# Estimates from a network trained on simulations for materials that may not exist

Sn in W at 700 K by ML-r²SCAN => free energy of grain boundary segregation -1.54 eV
Au2O3 (space group Pccn), Ni on Au's site by ML-r2SCAN with HSE06 band edges (remark: further charges may be stable) => acceptor ionization energy (0/-1) 1.74 eV
Ge39Si13As6Se42 glass by ML-r2SCAN+D3 (remark: a learned potential made the glass) => predicted band gap excluding tail states 1.42 eV
CaHBr(001) [P4/nmm]/SrSnO3(010) [Pnma] heterojunction by ML-r2SCAN+rVV10 with HSE06 band edges => valence band step from SrSnO3 to CaHBr -0.96 eV
Ho2Er4Te3S6 (space group R-3), S migration by the interstitial mechanism, path: the easiest by ML-HSE06 on a learned potential's paths => migration energy barrier 0.83 eV
P63/mmc Ti2AlN(10-10) on Fm-3m Li3Sb(111) by ML-r2SCAN+rVV10 with HSE06 band edges (remark: this method failed a lab check) => barrier height ΦBn 0.55 eV
LaAu4Si2 (space group #65) by ML-r²SCAN => predicted VBM–CBM gap 0.00 eV
Y4As2O(001) surface (space group #139) by ML-r2SCAN+rVV10 => E_vac − EF 2.76 eV
Sc2Ni6Al (space group #51) by ML-r²SCAN => free-carrier plasma frequency 2.82 eV
barium aluminum tantalate (space group #225), migration of the barium interstitial, ion charge: 2, path: the easiest by ML-r2SCAN on a learned potential's paths => migration energy barrier 0.74 eV
Mg2(CO3)F2 (space group #15) by ML-r2SCAN+U => predicted VBM–CBM gap 6.22 eV
Bi2Ge3Te6 (space group R3m), Bi and Ge on each other's sites, charge: 0 by ML-r2SCAN+rVV10 => formation energy of a close antisite pair -0.18 eV
NiCo(SeO3)2 (space group C2/c) by ML-r2SCAN+U => hole effective mass mh* 9.7 mₑ
AcBr3(11-20) [P6_3/m] on top of CsAuCl3(001) [I4/mmm] by ML-r2SCAN+rVV10 (remark: this method failed a lab check) => work per unit area to separate the interface into two free surfaces 0.18 J/m²
Ta2TiMnAl5GaRh6 (space group #123) by ML-r²SCAN => formation energy from the elements -0.80 eV atom⁻¹
C16H12Br2N4O(010) surface (space group #43) by ML-r2SCAN+rVV10 => surface energy 0.11 J/m²
Rb2P3(011) [Fmmm] on top of NbAlO4(110) [I4_1/amd], lattice match 2 by ML-r2SCAN+rVV10 (remark: this method failed a lab check) => work per unit area to separate the interface into two free surfaces 0.37 J/m²
K2Na5Ca3Hf3Ge2N (space group #139) by ML-r²SCAN => free-carrier plasma frequency 2.38 eV
GeF2(100) [P2_12_12_1]/Ge4As2Te7(0001) [R-3m] heterojunction by ML-r2SCAN+rVV10 with HSE06 band edges => valence band step from Ge4As2Te7 to GeF2 -2.49 eV
bilayer LuOCl by ML-r2SCAN+rVV10 (remark: this method failed a lab check) => energy per unit area required to separate the layers 0.295 J/m²
Si0.5La0.39Zr0.11O0.722N0.722 glass by ML-r2SCAN+rVV10 (remark: a learned potential made the glass) => modulus of elasticity in tension 107 GPa
W2Si3P6Se (space group P3m1), (01-12) surface, from the bulk band edges by ML-r2SCAN+rVV10 => ionisation energy 5.15 eV
TiGeO4 (space group #10), temperature: 300 by ML-r²SCAN => lattice contribution to the thermal conductivity at room temperature (directional average, single isotope per element, r2SCAN + BTE) 10.6 W m-1 K-1
Pb(111) deposited on YB6(111) by ML-r2SCAN+rVV10 (remark: this method failed a lab check) => reversible work per unit area to separate the interface into two free surfaces 0.78 J/m²
KTiON (space group #29) by ML-HSE => predicted VBM–CBM gap 3.85 eV
Fr2AgBiCl6 (space group #60) by ML-r2SCAN+rVV10 => hole effective mass mh* 0.71 mₑ
ZnCd3Te4 (space group #215), tellurium-site iodine (I_Te) by an ML model of the study of a defect (r2SCAN+rVV10, against HSE06's band edges) (remark: further charges may be stable) => defect formation energy at mid-gap under the most favorable growth conditions 0.26 eV
Ba2P2O7 (space group P1) by ML-HSE => predicted VBM–CBM gap 6.91 eV
Sr(BrO3)2·H2O (space group #14) by ML-r2SCAN0 => εs 6.36
Ba2CaAl6O12 (space group R-3) by ML-r²SCAN => εs 10.1
EuAl5CuBi4Sb2(11-20) surface (space group #160) by ML-GGA-PBEsol => E_vac − EF 4.24 eV
ScTa3Ag4W6 (space group #71) by ML-r²SCAN => shear modulus 71 GPa